Rough figures, taken from calculations and perturbed at random

{"formula": "InGaZnO4", "sg": "P2/m", "case": "nearest-neighbour pair of Hf at a site normally held by In and an extra F atom between lattice sites, an ordered alloy", "xc": "approximate HSE06", "remark": "the host may rearrange around Hf_In–F_i(+1); Hf_In–F_i can rearrange into a lower defect; F_i can rearrange into a lower defect", "complex binding energy, Hf_In(+1) + F_i(0) → Hf_In–F_i(+1) [eV]": 0.18}
{"formula": "wurtzite AlN", "case": "nearest-neighbour configuration of O at a site normally held by N and Li at a site normally held by Al", "xc": "approximate HSE06", "binding energy for all-neutral constituents [eV]": 6.02}
{"formula": "α-Al2O3", "case": "Zn on the Al site beside a C atom occupying an Al site", "xc": "approximate HSE06", "binding energy of the pair in charge state -2 [eV]": 0.03}
{"formula": "2H-WSe2", "case": "complex of P on the Se site and the W vacancy", "xc": "approximate HSE06", "remark": "P_Se–v_W can rearrange into a lower defect", "binding energy (attraction positive) for P_Se(-1) + v_W(0) → P_Se–v_W(-1) [eV]": 0.81}
{"formula": "polar orthorhombic HfO2", "case": "substitutional zirconium on the hafnium sublattice beside titanium on the hafnium site", "xc": "approximate HSE06", "complex binding energy, Ti_Hf(-1) + Zr_Hf(0) → Ti_Hf–Zr_Hf(-1) [eV]": -0.09}
{"formula": "hexagonal GaN", "case": "Mn on Ga's site next to P on N's site", "xc": "approximate HSE06", "binding energy when E_F lies at the valence band's top [eV]": 0.37}
{"formula": "4H-SiC", "case": "B_C-Ge_Si complex", "xc": "approximate HSE06", "binding energy, neutral complex from neutral partners [eV]": 0.13}
{"formula": "α-quartz SiO2", "case": "Ge occupying one Si site and the Mg_Si substitutional defect side by side", "xc": "approximate HSE06", "remark": "the host may rearrange around Ge_Si–Mg_Si(+2); the host may rearrange around Mg_Si(+1); a lower state of Mg_Si(+1) may be missing", "binding energy of the pair in charge state +2 [eV]": 0.55}
{"formula": "Hf0.5Zr0.5O2 in hafnia's polar orthorhombic form, with Hf and Zr in alternate (001) planes", "case": "complex of a vacant Hf site and the O vacancy", "xc": "approximate HSE06", "remark": "v_Hf–v_O(-4) may not be converged; v_Hf can rearrange into a lower defect", "energy lowering upon pairing, v_Hf(-4) + v_O(0) → v_Hf–v_O(-4) [eV]": 0.5}
{"formula": "cubic Y2O3", "sg": "Ia-3", "case": "Al in place of one Y atom next to Si at an Y site", "xc": "approximate HSE06", "remark": "some electrons of Al_Y–Si_Y(-2) may be the host's own", "stabilization energy of the pair in Al_Y(-1) + Si_Y(-1) → Al_Y–Si_Y(-2) [eV]": -0.01}
{"formula": "zinc-blende InP", "sg": "F-43m", "case": "magnesium substituting for indium next to substitutional nitrogen on the phosphorus sublattice", "xc": "approximate HSE06", "fixed-charge binding energy (q = -1) [eV]": 0.19}
{"formula": "α-quartz GeO2", "case": "nitrogen on the oxygen site beside a F_O substitution", "xc": "approximate HSE06", "remark": "the host may rearrange around F_O–N_O(+3); F_O–N_O(+3) may not be converged; the host may rearrange around N_O(+2)", "binding energy when E_F lies at the host's own trapped hole's level [eV]": -0.78}
{"formula": "bixbyite In2O3", "sg": "Ia-3", "case": "Zr-on-In substitution as a nearest neighbour of a single O vacancy", "xc": "approximate HSE06", "energy lowering upon pairing, Zr_In(+1) + v_O(+1) + e⁻ → Zr_In–v_O(+1) [eV]": -0.54}
{"formula": "m-ZrO2", "case": "Cl at a site normally held by O paired with a single Zr vacancy at nearest-neighbour distance", "xc": "approximate HSE06", "remark": "Cl_O–v_Zr(+1) can rearrange into a lower defect; the host may rearrange around Cl_O–v_Zr(+1); Cl_O–v_Zr can rearrange into a lower defect; the host may rearrange around Cl_O(+3); the host may rearrange around v_Zr(0); v_Zr can rearrange into a lower defect", "binding energy at E_F = the host's own trapped hole's level [eV]": 1.7}
{"formula": "rutile SnO2", "case": "Sb occupying one Sn site immediately neighbouring Ta occupying one Sn site", "xc": "approximate HSE06", "binding energy in the neutral charge state [eV]": -0.33}
{"formula": "fluorite CaF2", "case": "vacancy of Ca next to interstitial H", "xc": "approximate HSE06", "stabilization energy of the pair in v_Ca(-1) + H_i(+1) → v_Ca–H_i(0) [eV]": 1.68}
{"formula": "zinc-blende ZnTe", "case": "N on Te's site next to P on Te's site", "xc": "approximate HSE06", "remark": "the host may rearrange around N_Te–P_Te(+2)", "equilibrium binding energy at the valence band's top [eV]": 0.76}
{"formula": "diamond cubic Si", "sg": "Fd-3m", "case": "one Te atom in place of a host Si atom directly beside S at a site normally held by Si", "xc": "approximate HSE06", "binding energy for E_F pinned at the valence band's top [eV]": 0.48}
{"formula": "rock-salt MgO", "case": "first-neighbour pair formed by a vacant Mg site and one Ga atom in place of a host Mg atom", "xc": "approximate HSE06", "binding energy (positive if they attract) (Fermi level at the conduction band's bottom) [eV]": -0.64}
{"formula": "A-La2O3", "case": "Al_La-N_O complex", "xc": "approximate HSE06", "E_B (neutral) [eV]": 0.27}
{"formula": "hexagonal BN", "case": "nearest-neighbour configuration of the V_B defect and O on the N sublattice", "xc": "approximate HSE06", "remark": "v_B(-3) may not be converged; v_B can rearrange into a lower defect", "binding energy for O_N(+1) + v_B(-3) → O_N–v_B(-2) [eV]": 6.06}
{"formula": "wurtzite BeO", "case": "Li_Be-V_Be complex", "xc": "approximate HSE06", "remark": "Li_Be–v_Be(+2) can rearrange into a lower defect; the host may rearrange around Li_Be–v_Be(+2); Li_Be–v_Be can rearrange into a lower defect", "binding energy (positive if they attract) (Li_Be(+1) + v_Be(+1) → Li_Be–v_Be(+2)) [eV]": 0.69}
{"formula": "tetragonal SrTiO3", "sg": "I4/mcm", "case": "vacancy on the Sr sublattice immediately neighbouring a vacancy left by a missing O atom", "xc": "approximate HSE06", "remark": "sensitive to the host's soft mode; the perfect host can distort, which the reference lacks; the host may rearrange around v_Sr(0)", "binding energy with pair and constituents neutral [eV]": 5.25}
{"formula": "β-Ga2O3", "case": "one Li atom in place of a host Ga atom next to N substituting for O", "xc": "approximate HSE06", "binding energy of the neutral pair [eV]": 1.69}